Output of a DFT surrogate (not calculations):

Within ML-DFT-r2SCAN, BaSrCu2S2N2 (C2, monoclinic) is found to have a static k value of 12.1.
Ga10H8MnN14 (P-1, triclinic) was studied in ML-r2SCAN+rVV10, where its elastic shear modulus equals 36.2 GPa.
the interface of β-Al1.25Ga0.75O3 with β-In0.25Ga1.75O3 (substrate: β-AlGaO3(−201)) was studied in an ML model of a dielectric-dependent hybrid + spin-orbit coupling (remark: this method failed a lab check), where its conduction band lineup (β-In0.25Ga1.75O3 measured from β-Al1.25Ga0.75O3) equals -1.21 eV.
The (001) surface of LuScSbTe (Pmma) was studied in ML-r2SCAN+rVV10, where its surface formation energy equals 0.73 J/m^2.
1L-GaTe/MoSi2 (110) was studied in ML-r2SCAN+rVV10 with HSE06 band edges (remark: this method failed a lab check), where its Φ_Bn equals 0.49 eV.
Within ML-r2SCAN+rVV10 with HSE06 band edges, 1L-GaTe/ZrTe2 (remark: this method failed a lab check) is found to have a Φ_Bn of 1.38 eV.
Al3La/Al2O3 was studied in ML-DFT-r2SCAN (remark: a learned potential made the glass; this method failed a lab check), where its Φ_m,eff equals 3.48 eV.
a PtZn(111) slab (Pmma, orthorhombic) was studied in ML-DFT-r2SCAN, where its E_vac − E_F equals 4.83 eV.
PdPtBe2 (Fm-3m, cubic) was studied in ML-DFT-r2SCAN, where its predicted bandgap equals 0.00 eV.
YMnFe3B (P6/mmm, hexagonal) was studied in ML-DFT-r2SCAN, where its unscreened plasma frequency equals 2.76 eV.
Within ML-r2SCAN+rVV10, 1L-GaS/Fe (110) is found to have a work of adhesion W_adh for rigid separation of 1.14 J/m^2.
a Sc2AuSn2(211) slab (P4/mbm, tetragonal) was studied in ML-DFT-PBEsol, where its surface formation energy equals 0.93 J/m^2.
The (211) surface of Si3Zn (I-42d) was studied in ML-RPBE, where its N adsorption energy (RPBE) equals -0.32 eV.
Pt2Si on β-Ga2O3(-201) was studied in ML-DFT-r2SCAN, where its specific interface energy γ_i equals 0.30 J/m^2.
CH8BeF4LiNO (P2_1/c, monoclinic) was studied in ML-r2SCAN+rVV10, where its bulk modulus B_0 equals 22.9 GPa.
Zr2I5Br (Amm2) was studied in ML-r2SCAN+rVV10, where its hole mass equals 0.41 m_e.
Within ML-DFT-HSE06, SiICl2 (P2_1/c, monoclinic) is found to have a predicted bandgap of 4.91 eV.
Fe3Sn2 (R-3m, rhombohedral) was studied in ML-DFT-r2SCAN (remark: without LO-TO splitting), where its highest phonon wavenumber at q = 0 (without LO–TO splitting) equals 277 cm⁻¹.
Substitutional N on the S site in Bi2Cd2SSe3 (C2, monoclinic) was studied in ML-r2SCAN+rVV10 with HSE06 band edges (remark: further charges may be stable), where its E(1-/0) - E_VBM equals 0.00 eV.
Within ML-r2SCAN with HSE06's shift, a-Nb0.58Al0.33Pb0.09Ox (remark: a learned potential made the glass; this method failed a lab check) is found to have a predicted Tauc band gap of 4.23 eV.
NbAs (001)/MgMoN2 (0001) was studied in ML-r2SCAN+rVV10 with HSE06 band edges (remark: this method failed a lab check), where its Φ_Bn equals 1.41 eV.
Within ML-DFT-r2SCAN, Pb2TeSe (R-3m, rhombohedral) is found to have an ε_∞ (r2SCAN) of 21.0.
A single Sc ↔ V site swap in V3Sc (Pm-3n, cubic) (charge: 0) was studied in ML-DFT-r2SCAN, where its defect formation energy E_form of a closely spaced antisite pair equals 0.69 eV.
Within an ML model of a dielectric-dependent hybrid + spin-orbit coupling, the interface of SrTi0.25Ge0.75O3 with K0.5Ag0.5SbO3 (substrate: SrTiO3(001)) (remark: this method failed a lab check) is found to have a conduction band lineup (K0.5Ag0.5SbO3 measured from SrTi0.25Ge0.75O3) of -2.67 eV.